ML estimates for real and hypothetical materials (not calculations).

We ran ML-r²SCAN on CaPtF₆ in C2/m, #12 and found that its estimated band gap is 3.04 eV.
We ran ML-r²SCAN on YAgSn in P6̄2m, #189 and found that its estimated band gap is 0.00 eV.
We ran ML-r²SCAN on Rb₂K₄ZnP₂Se in C2/m, #12 and found that its estimated band gap is 1.17 eV.
When Rb4Ca8FeTiNb10O39 in P1 is calculated with ML-r2SCAN+U, the estimated band gap is 1.20 eV.
We ran ML-r²SCAN on TiAs₂O₇ in P1̄, #2 and found that its estimated band gap is 3.40 eV.
When CaBiMnO₅ in P2₁/c, #14 is calculated with ML-r2SCAN+U, the estimated band gap is 1.61 eV.
When H₂₆C₁₇N₆O₆ in C2/c, #15 is calculated with ML-r2SCAN+rVV10, the estimated band gap is 3.00 eV.
When RbK₂CdF₅ in Immm, #71 is calculated with ML-r²SCAN, the estimated band gap is 4.89 eV.
We ran ML-r²SCAN on Li₂LuCu₂Te₄ in P3m1, #156 and found that its estimated band gap is 0.00 eV.
When AlPdZn₅ in P4/mmm, #123 is calculated with ML-r²SCAN, the estimated band gap is 0.00 eV.
We ran ML-r²SCAN on CrSi₃₅W₃₆ in P3m1, #156 and found that its estimated band gap is 0.00 eV.
We ran ML-r²SCAN on Ca8Ir2Au in Cm and found that its estimated band gap is 0.00 eV.
We ran ML-r²SCAN on GdHf₈CuO₁₅F₇ in Cc, #9 and found that its estimated band gap is 1.37 eV.
We ran ML-r²SCAN on Pb₂MoO₄(SO₄) in I4̄, #82 and found that its estimated band gap is 3.23 eV.
We ran ML-r²SCAN on Zr₂₅N₂₆ in P1̄, #2 and found that its estimated band gap is 0.00 eV.
When Hf₅Sn₃N in P6₃/mcm, #193 is calculated with ML-r²SCAN, the estimated band gap is 0.00 eV.
We ran ML-r²SCAN on K₆Rb₃Ca₂Cu₂As₅ in P222₁, #17 and found that its estimated band gap is 1.18 eV.
When Li2Zn3Cr4O15 in R3m is calculated with ML-r²SCAN, the estimated band gap is 0.31 eV.
When RbTl₂PaF₈ in I4̄m2, #119 is calculated with ML-r²SCAN, the estimated band gap is 3.47 eV.
We ran ML-r²SCAN on GaSn₄Ge₂Au₃ in P2₁/m, #11 and found that its estimated band gap is 0.00 eV.
We ran ML-r²SCAN on Ti2SnIr2Rh4O15 in P63/m and found that its estimated band gap is 0.59 eV.
We ran ML-r²SCAN on Cu₅Ir₂Ag in I4/mcm, #140 and found that its estimated band gap is 0.00 eV.
When AlGa₂Ag₃S₆ in P1, #1 is calculated with ML-r²SCAN, the estimated band gap is 1.91 eV.
We ran ML-r²SCAN on Ga12P5 in I4/m and found that its estimated band gap is 0.00 eV.
When CuSbTe in Pnma, #62 is calculated with ML-r²SCAN, the estimated band gap is 0.00 eV.
When Au₆Zn₅Al in C2, #5 is calculated with ML-r²SCAN, the estimated band gap is 0.00 eV.
We ran ML-r2SCAN+rVV10 on Sr₂Ag₂BiP in P3m1, #156 and found that its estimated band gap is 0.00 eV.
When CdTeO₂F₂ in I4₁md, #109 is calculated with ML-r²SCAN, the estimated band gap is 4.05 eV.
We ran ML-r²SCAN on Na3ZrBe2PO4F8 in Pmma and found that its estimated band gap is 5.24 eV.
We ran ML-r²SCAN on Ti₄Co₈C₉S₃ in R3m, #160 and found that its estimated band gap is 0.00 eV.
When MgRh₃In₂ in Pmm2, #25 is calculated with ML-r²SCAN, the estimated band gap is 0.00 eV.
When Mn4In3Si3Ag6Ge3 in P2 is calculated with ML-r²SCAN, the estimated band gap is 0.00 eV.